| Formula | Functional | Remark | Valence offset (film less substrate) [eV] |
|---|---|---|---|
| Fm-3m CdF2(110)/P4_12_12 SiO2(001) interface | ML-r2SCAN+rVV10 with HSE06 band edges | - | -1.15 |
| Pnma GeS(001)/Fm-3m Na2Se(111) interface | ML-r2SCAN+rVV10 with HSE06 band edges | - | 0.34 |
| Ia-3 Lu2O3(100)/Fm-3m PbS(100) interface | ML-r2SCAN+rVV10 with HSE06 band edges | - | -2.67 |
| I4/mmm Rb2HgO2(001)/F-43m HoAuSn(110) interface | ML-r2SCAN+rVV10 with HSE06 band edges | 4f levels left out | -2.08 |